# Predictions of a model fitted to DFT for real and hypothetical materials

According to ML-r²SCAN, hexagonal Cr₆N₅(202̄1) (space group P6̄m2, hexagonal) has a surface formation energy of 1.98 J/m^2.

At the ML-r²SCAN level, neutral v_Sc in tetragonal Sc₉Co₄Al₃ (space group P4/mmm, tetragonal) (Sc-rich) shows an E_form of 1.08 eV.

According to ML-r²SCAN, Co3Se4 (space group C2/m) has a bulk modulus B_0 of 82 GPa.

At the ML model of a dielectric-dependent hybrid+SOC level, the SrSnO₃–K₀.₅Ag₀.₅Ta₀.₂₅Sb₀.₇₅O₃ heterointerface (substrate: SrTi₀.₅Ge₀.₅O₃(001)) (remark: this method failed a lab check) shows a CBM of the second layer relative to the first layer of -1.22 eV.

At the ML-r²SCAN level, tetragonal ScPd₉Cu₂ (space group P4/mmm, tetragonal) shows a plasma energy ħω_p (r2SCAN) of 4.40 eV.

According to ML-r²SCAN, a neutral O vacancy in V3InCuBiO11 (space group P-1) (O-rich) has an E_form of 3.95 eV.

According to ML-r2SCAN with HSE06 band edges, Li_Zn in monoclinic Ba₂ZnO₃ (space group C2/c, monoclinic) (remark: further charges may be stable) has a (0/-) CTL above the VBM of 0.75 eV.

According to ML-r²SCAN, Li3CsTe2 (space group Ibam) has a direction-averaged phonon thermal conductivity of the isotopically pure crystal at 300 K from the Boltzmann transport equation with r2SCAN of 1.44 W/(m·K).

According to ML-r²SCAN, CrPdPt2 (space group Pmmm) has a ħω_p of 4.42 eV.

At the ML-r²SCAN level, melt-quenched amorphous Co₅₈Ta₁₃Si₆P₂₃ (at.%) (remark: a learned potential made the glass) shows a density (d) of 9.41 g/cm^3.

At the ML-r2SCAN+rVV10 level, amorphous Ti54B46 oxide (remark: a learned potential made the glass) shows a Young's modulus (Y) of 81 GPa.

According to ML-r2SCAN+rVV10, rhombohedral Cs₄KCuSb₂ (space group R3̄m, rhombohedral) (at 300 K) has a monoisotopic lattice thermal conductivity of 0.44 W/(m·K).

At the ML-r²SCAN level, cubic Mg₁₅Be₁₅Pt₂S₃₂ (space group Im3̄m, cubic) shows a bulk modulus B_0 of 82 GPa.

At the ML-r2SCAN+rVV10 with HSE06 band edges level, Ga on Te's site in Sr3Ru2Te4 (space group C2/c) (remark: further charges may be stable) shows a (0/-) CTL above the VBM of 0.53 eV.

At the ML-r2SCAN with hybrid band edges level, a film of amorphous TmO₁.₂₉N₀.₁₄ on GaN (remark: a learned potential made the glass; this method failed a lab check; 4f levels left out) shows an electron barrier height of 1.30 eV.

At the ML-r²SCAN level, rhombohedral MoB₆O₁₂ (space group R3̄, rhombohedral) shows a high-frequency dielectric constant ε_∞ of 3.12.